Crystal & Theory & Remark & W_sep [J m⁻²] \\
\hline
cubic Mo(100)/tetragonal ZnGeAs₂(101) & ML-r2SCAN+rVV10 & this method failed a lab check & 3.11 \\
I4/mmm TiAl3(001) on Cmce Bi2TeO6(111) & ML-r2SCAN+rVV10 & this method failed a lab check & 4.17 \\
Fm-3m Pt(100) on P4/mmm Ca3BN3(110) & ML-r2SCAN+rVV10 & this method failed a lab check & 2.22 \\
I41/amd NbBO4(110) on 4H SiC(10-10), fit 2 & ML-r2SCAN+rVV10 & this method failed a lab check & 1.77 \\
cubic Fe₃Si(111)/orthorhombic Ba₂PdF₆(100) & ML-r2SCAN+rVV10 & this method failed a lab check & 1.51 \\
trigonal NiTe₂(0001)/cubic Au(111) & ML-r2SCAN+rVV10 & this method failed a lab check & 1.23 \\
Fm-3m La(100) on P6/mmm TaB2(10-11) & ML-r2SCAN+rVV10 & this method failed a lab check & 2.64 \\
cubic VRh₃(100)/trigonal MgI₂(0001) & ML-r2SCAN+rVV10 & this method failed a lab check & 0.66 \\
Fm-3m RbF(100) on Pnma Ca2SiO4(010) & ML-r2SCAN+rVV10 & this method failed a lab check & 0.80 \\
monoclinic MoO₂(100)/hexagonal TaSi₂(101̄0) & ML-r2SCAN+rVV10 & this method failed a lab check & 2.46 \\
cubic Bi₄Ge₃O₁₂(110)/tetragonal CuInS₂(110) & ML-r2SCAN+rVV10 & this method failed a lab check & 0.80 \\
cubic CoCr₂O₄(110)/rhombohedral RbDyO₂(101̄1) & ML-r2SCAN+rVV10 & this method failed a lab check & 1.43 \\
orthorhombic Ag₂SO₄(111)/orthorhombic Fe₃Al₂Si₄(010) & ML-r2SCAN+rVV10 & this method failed a lab check & 2.26 \\
cubic ScPtSb(110)/cubic Na₂Te(111) & ML-r2SCAN+rVV10 & this method failed a lab check & 0.64 \\
hexagonal La(0001)/tetragonal MnIr(101) & ML-r2SCAN+rVV10 & this method failed a lab check & 3.34 \\
R-3m Ba3Nb2O8(0001) on Fm-3m TaN(100) & ML-r2SCAN+rVV10 & this method failed a lab check & 0.82 \\